Estimates, from a fitted model

# ML-estimated band gap [eV]; ML-estimated room-temperature thermal conductivity [W m⁻¹ K⁻¹]; ML-estimated compression modulus [GPa]; ML-estimated Debye temperature [kelvins]
EuPO3 (P21/c) is 2.76 3.38 72 361
GaAs0.99N0.01 is 1.31 22.2 74 343
RbYTe0.6S1.4O6 is 4.29 1.30 40.3 285
nickel cobalt titanium oxide (Ni0.25Co0.75TiO3) is 2.19 3.03 181 573
Cu0.5Fe0.1GePb1.65Se4 is 1.02 0.52 36.5 169
Cs4BaBr6 is 6.56 0.50 14.9 133
La3WBr0.87Cl2.13O6 is 3.76 1.45 89 304
beryllium silver tin selenide (BeAg2SnSe4) is 1.63 0.69 52 202